Surrogate-model predictions:

ML-r2SCAN predicts that Sb3Y in contact with a-ZrO2 (remark: a learned potential made the glass; this method failed a lab check) has an effective work function of 3.94 eV. ML-r2SCAN with HSE06 band edges gives a Se vacancy (VSe) in FeSe6Y3 (Cmc2_1, no. 36) (remark: further charges may be stable) a transition level above valence band (+1/0) of 1.59 eV. ML-r2SCAN+U gives CoO24P6Si3V2 (R3, no. 146) a shear modulus of 53 GPa. ML-r2SCAN+rVV10 gives Rb2Y2USe6 (C2/m) a mean electron mass of 10.3 electron masses. ML-r2SCAN predicts that Al2Ag7 (P-31m) has a plasma frequency of 7.29 eV. an ML model of the study of a defect (r2SCAN, against HSE06's band edges) predicts that a H interstitial defect (H_i) in Cu2Se3Si (Cc, no. 9) (remark: further charges may be stable) has a defect's formation energy in mid-gap, under the growth that favours it of 1.41 eV. ML-r2SCAN with HSE06 band edges gives aluminum nitride (10-10) with a lanthanum monosulfide overlayer (remark: this method failed a lab check) an electron barrier of 2.06 eV. ML-r2SCAN gives chromium in silver at 550 K a free energy of segregation to grain boundaries of -0.04 eV. ML-r2SCAN+rVV10 with HSE06 band edges predicts that Bi(0001) on CaF2(111) (fluorite structure) has an electron barrier of 3.98 eV. ML-r2SCAN+U+rVV10 predicts that beta-iron(II) sulfate (100) has a surface energy of 0.84 J/m². ML-r2SCAN+rVV10 gives CoAl(110) on LiTaO3(11−20) (lithium niobate structure) (remark: this method failed a lab check) a work of separation of 1.56 J/m². ML-HSE06 predicts that GdKSe2 (R-3m, no. 166) has an electronic permittivity of 4.98. ML-r2SCAN predicts that AlAu6Zn (0001) (P-6m2, no. 187) has a work function of 4.92 eV. ML-r2SCAN+rVV10 gives SbZr (R-3m, no. 166) a shear modulus of 45.6 GPa. ML-r2SCAN gives the Sn–Ca antisite pair in Ca3PtSn5 (P-62m, no. 189) (charge: 0) an energy to exchange two nearby atoms of 1.32 eV. ML-r2SCAN+U predicts that F2O8P2RhV (P-1, no. 2) has a bulk modulus of 59 GPa. ML-r2SCAN+rVV10 predicts that monolayer α-In2Se3 (octahedral In down) on Hf(0001) has a unrelaxed work of separation of 6.13 J/m². ML-r2SCAN predicts that a-SiO2–Al2O3–Y2O3 (63 mol% SiO2, 19.9 mol% Al2O3, 17.1 mol% Y2O3) (remark: a learned potential made the glass) has a formation energy of -3.20 eV/atom. ML-r2SCAN predicts that Al3Sb2Te2Ti3 (P-6m2, no. 187) has a bulk modulus of 76 GPa. ML-r2SCAN gives BaSrGeO4 (P21/m) an electronic permittivity by r2SCAN of 3.15. ML-r2SCAN predicts that NiTi4Zn (P4/mmm, no. 123) has a resistivity at 300 K of 42.3 μΩ cm. ML-r2SCAN+rVV10 with HSE06 band edges gives the hexagonal lanthanum(0001)/SrNiF6(11-20) interface (remark: this method failed a lab check) an electron barrier of 0.41 eV. ML-r2SCAN gives crystalline NbScN2 in contact with a-ZrO2 (remark: a learned potential made the glass) a unrelaxed work of separation of 2.20 J/m². ML-r2SCAN predicts that a neutral N vacancy (VN) in N2SnSr (Pna2_1, no. 33) (N-rich conditions) has a defect formation energy of 1.32 eV.